Surrogate-model predictions

{"compound": "C2/m TaAs2(20-1) on Pnma GeS(100)", "method": "surrogate r2SCAN+rVV10", "remark": "this method failed a lab check: work of separation", "work per unit area to separate the interface into two free surfaces [J/m^2]": 0.5}
{"compound": "hexagonal MnAs (10-10)/tetragonal TiAl (101) junction", "method": "surrogate r2SCAN+rVV10", "work per unit area to separate the interface into two free surfaces [J/m^2]": 2.3}
{"compound": "orthorhombic NiSb2 (101)/tetragonal Ti4O5 (100) junction", "method": "surrogate r2SCAN+rVV10", "work per unit area to separate the interface into two free surfaces [J/m^2]": 1.7}
{"compound": "orthorhombic CaTi2O4 (001)/monoclinic Y2Si2O7 (010) junction", "method": "surrogate r2SCAN+rVV10", "remark": "this method failed a lab check: work of separation", "work per unit area to separate the interface into two free surfaces [J/m^2]": 1.7}
{"compound": "TiSi2 (010) [Cmcm]/trigonal TiSe2 (0001) junction", "method": "surrogate r2SCAN+rVV10", "work per unit area to separate the interface into two free surfaces [J/m^2]": 1.5}
{"compound": "hexagonal NbB2 (10-11)/cubic LiGa (111) junction", "method": "surrogate r2SCAN+rVV10", "work per unit area to separate the interface into two free surfaces [J/m^2]": 1.6}
{"compound": "tetragonal Ti5Se4 (100)/orthorhombic Ca3SiO (100) junction", "method": "surrogate r2SCAN+rVV10", "remark": "this method failed a lab check: work of separation", "work per unit area to separate the interface into two free surfaces [J/m^2]": 0.7}